Estimates, from a fitted model

# ML-estimated energy gap [eV]; ML-estimated enthalpy of formation [eV/atom]
BaLaMg2As3, 0.86 -1.18
Hg0.98Zn0.02S, 1.43 -0.27
CsZrPS5 (P-1), 2.46 -1.22
ZnSe0.99S0.01, 2.67 -0.86
CsK3Si3Se8, 2.82 -1.08
KTb(SeO3)2, 4.78 -2.01
Ga0.1Si0.9, 0.98 -0.02
La3BWS9, 2.11 -1.60
Pr2CdS4, 2.31 -1.89
YFe2BiO6 (Pnma), 1.80 -2.16
Sn2SbS1.9Se0.1I3, 1.60 -0.40
TlBi0.3Sb0.7SeS, 0.65 -0.34
CaVSi2Cl6 (C2/c), 2.63 -1.67
Ba3Bi4S9, 1.21 -1.13
NaZn0.4Sn1.6O4, 3.55 -1.95
Ga0.94Sb1.06Se0.3, 0.68 -0.30
Rb2Si0.97Sn0.03As2, 1.53 -0.54
BaAg0.5Li1.5GeS4, 3.02 -1.31
Gd2Y2In6S15, 1.45 -1.37
Lu0.22Tb0.78VO4, 3.56 -3.17
ScNaC2O6, 5.68 -2.31
Sc0.19Ga0.81N, 3.54 -0.94
FeBi(SiO3)3, 2.95 -2.51
Bi2Cl0.8Br0.2IO2 (P4/nmm), 1.86 -1.16
K8GeSe6 (Pmn2_1), 2.33 -1.24
Fe6Ru7C4O25, 1.33 -1.35
BaCu1.2Tl0.8GeSe4, 1.80 -0.87
Na2ZnSn2S1.2Se4.8, 2.31 -0.77
Ga0.94Al0.06S, 2.61 -1.09
AgCdSeBr, 2.08 -0.58
SrTaPS2, 0.81 -1.47
SrAlBO4, 6.59 -3.26